Calculated results with some random noise added

Within approximate HSE06, Sb migration by the interstitial mechanism in Si2N2O in Cmc21 (orthorhombic, charge -1) is found to have an Em along [0 0 1] of 0.65 eV. Within approximate HSE06, interstitial Au (Au_i) diffusion in wurtzite aluminum nitride (q = -1) is found to have a ΔEm for migration in the (0 0 1) plane of 0.88 eV. Within approximate r2SCAN, migration of the S_O–v_O pair in monoclinic hafnium oxide (q = +2) is found to have a ΔEm for migration in the (1 0 0) plane of 2.53 eV. Interstitial H (H_i) diffusion in bulk 2H-tungsten diselenide (q = +1) was studied in approximate r2SCAN, where its ΔEm for migration in the (0 0 1) plane equals 1.08 eV. Hf migration by the vacancy mechanism in GaN in P63mc (wurtzite, on Ga's site, paired with a vacancy of Ga, charge -2) was studied in approximate r2SCAN, where its ΔEm for migration in the (0 0 1) plane equals 2.26 eV. Within approximate r2SCAN, interstitial Cr (Cr_i) diffusion in hexagonal boron nitride (q = +1, unpaired electrons: 5) is found to have a ΔEm for migration in the (0 0 1) plane of 0.2 eV. Within approximate HSE06, interstitial As (As_i) diffusion in corundum alumina (q = +5) (remark: r2SCAN's barrier changed by +0.56 eV from the smaller supercell to the larger, so it may not be converged in the cell's size) is found to have a migration energy (Em) for three-dimensional transport of 4.39 eV.